Neural-network predictions for materials that may not exist

Calculations on non-crystalline (SnO₂)₀.₆₄(MgO)₀.₂(HfO₂)₀.₀₉(ZnO)₀.₀₇ with ML-r²SCAN+rVV10 (remark: a learned potential made the glass) yield a tensile modulus of 130 GPa.
Calculations on non-crystalline Sn₆Ge₃₀Sb₄₀Se₂₄ with ML-r²SCAN+rVV10 (remark: a learned potential made the glass) yield a tensile modulus of 36.7 GPa.
Calculations on a-Co₉₁Hf₉ with ML-r2SCAN (remark: a learned potential made the glass; the modulus is about 15% above a fully relaxed glass's) yield a tensile modulus of 156 GPa.
With ML-r2SCAN, we obtain for a-Fe₇₅Ga₇B₁₈ (remark: a learned potential made the glass; the modulus is about 15% above a fully relaxed glass's) a tensile modulus of 160 GPa.
Calculations on non-crystalline (In₂O₃)₀.₂₀₅(SnO₂)₀.₃₆₁(TiO₂)₀.₂₆₅(HfO₂)₀.₁₆₉ with ML-r²SCAN+rVV10 (remark: a learned potential made the glass) yield a tensile modulus of 122 GPa.
Calculations on non-crystalline Si₀.₄₂Y₀.₂₆Mg₀.₂₃Zr₀.₀₉O₀.₈₅₄N₀.₅₂₄ with ML-r²SCAN+rVV10 (remark: a learned potential made the glass) yield a tensile modulus of 128 GPa.
With ML-r²SCAN+rVV10, we obtain for non-crystalline Zr₃₁Te₆₅Se₄ (remark: a learned potential made the glass) a tensile modulus of 31.0 GPa.
Calculations on amorphous Si57Ca18B16Ti9 oxynitride with 28% N with ML-r²SCAN+rVV10 (remark: a learned potential made the glass) yield a tensile modulus of 91 GPa.